Estimates, from a fitted model

For each compound: ML-estimated elastic stiffness constant C11 [GPa]; ML-estimated bulk modulus B [GPa]
VMoSe 200, 114
DyTaS4 120, 70
N3Sn 160, 70
PbMg0.22Nb0.78O3 150, 98
Hf2P 270, 150
Ti0.9V0.1 (Im-3m) 130, 102
Si0.99Pb0.02Te0.7Se0.3 80, 34.4
Ru5GeB2 420, 280
Sn0.5Ni3.5 260, 181
Cs2K3Hg2Br9 23, 11.2
SrZnH4O4 76, 41.4
Ti0.7Fe0.3 200, 138
Br6K2S 23, 16.4
Fe0.67Ni0.33 140, 118
C0.2Si0.8 240, 130
Tb0.08Dy0.92Co2Ge2 210, 125
KNiBr3 35, 19.5
CdZn 130, 52
AgGe (Pm-3m) 110, 81
PrRhPd5 (P4/mmm) 210, 149
Rb2PtBr6 20, 13.9
BrV 50, 29.6
Ho0.97Gd0.03 76, 41.9
AlInAs2 100, 68
Pt0.93Ru0.07 340, 280
Pt0.97Mn0.03 320, 283
InAgP4S12 46, 21.8
CsRbBr2 (Fm-3m) 32, 13.9
ScI3 31, 13.9
Na10AlP3S14 44, 27.6
Sc2Al 130, 75
Fe0.75Mn0.25 190, 141